# Predictions of a model fitted to DFT for possibly hypothetical materials (not simulated directly)

Formula; Symmetry; System; Theory; Remark; Result
scandium antimonide ScSb5; P-1, #2; (100) slab; ML-r2SCAN meta-GGA; -; surface energy σ 0.35 J m-2
Li2SiSeS2; Cmc21, #36; -; ML-r2SCAN meta-GGA; -; r2SCAN electronic dielectric constant 4.27
Bi2Ca2O2Se3(100) surface; C2/m, #12; from the bulk band edges; ML-HSE06 hybrid DFT; -; IP 4.91 eV
Fm-3m Ag(111) on C2/m HgCdO2(010), fit 3; -; -; ML-r2SCAN+rVV10 with HSE06 band edges; this method failed a lab check; electron Schottky barrier 0.18 eV
Ir(001)/LaAlO3(10−14) (rhombohedral perovskite structure) interface; -; -; ML-r2SCAN+rVV10 with HSE06 band edges; -; electron Schottky barrier 2.16 eV
interface of NaSbO3 with SrHfO3, coherently strained to (001)-oriented NdGaO3; -; -; an ML model of a dielectric-dependent hybrid with spin–orbit coupling; this method failed a lab check; valence band lineup (first layer measured from the second layer) -0.62 eV
CsSb2F7; P21/c, #14; -; ML-r2SCAN+rVV10; -; CBM effective mass 1.81 m_e
KTa2In4; C2/m; (40-1) surface; ML-r2SCAN meta-GGA; -; surface energy σ 0.63 J m-2